Estimated by a model fitted to DFT

rhombohedral As(0001)/hexagonal SrAg5(0001) stack by ML-estimated r2SCAN+rVV10 -> work of separation 1 J/m²
CsCl-type TmTl(110)/rhombohedral Sr3P2O8(01-12) stack by ML-estimated r2SCAN+rVV10 (remark: this method failed a lab check: work of separation) -> work of separation 1.44 J/m²
1T-PtTe2(0001)/cubic CsPbF3(100) stack by ML-estimated r2SCAN+rVV10 (remark: this method failed a lab check: work of separation) -> work of separation 0.32 J/m²
R-3m RbTmS2(0001) on R-3m NaLuS2(0001) by ML-estimated r2SCAN+rVV10 -> work of separation 1.33 J/m²
Fd-3m LaRu2(111) on Pm-3m NbRh3(111) by ML-estimated r2SCAN+rVV10 -> work of separation 3.53 J/m²
tetragonal MnPd(001)/bcc W(110) stack by ML-estimated r2SCAN+rVV10 -> work of separation 4.57 J/m²
cubic TiC(100)/half-Heusler ZrCoBi(110) stack by ML-estimated r2SCAN+rVV10 (remark: this method failed a lab check: work of separation) -> work of separation 1.92 J/m²
tetragonal V8N(100)/hexagonal NiAs(10-11) stack by ML-estimated r2SCAN+rVV10 -> work of separation 4.29 J/m²
trigonal Ni2In3(10-10)/rhombohedral RbPrSe2(0001) stack by ML-estimated r2SCAN+rVV10 (remark: this method failed a lab check: work of separation) -> work of separation 0.5 J/m²
hexagonal Tc(0001)/palmierite-type Sr3V2O8(01-12) stack by ML-estimated r2SCAN+rVV10 (remark: this method failed a lab check: work of separation) -> work of separation 1.07 J/m²
TaN(10-10) (P-6m2)/trigonal BaMg2Bi2(0001) stack by ML-estimated r2SCAN+rVV10 (remark: this method failed a lab check: work of separation) -> work of separation 0.89 J/m²
cubic TiW(100) [bcc (100)]/NaTl-type LiGa(100) stack by ML-estimated r2SCAN+rVV10 -> work of separation 3.11 J/m²
P63/mmc Co(10-10) on Pna21 ZnCl2(100) by ML-estimated r2SCAN+rVV10 (remark: this method failed a lab check: work of separation) -> work of separation 1.11 J/m²
Pm-3n V3Ge(100) on P63/mmc Ti2InN(10-10) by ML-estimated r2SCAN+rVV10 -> work of separation 2.1 J/m²
I4/mmm Ba2ZrO4(001) on R-3m KBiS2(10-14) by ML-estimated r2SCAN+rVV10 -> work of separation 0.89 J/m²
cubic YP(100)/tetragonal Nb4O5(101) stack by ML-estimated r2SCAN+rVV10 -> work of separation 1.97 J/m²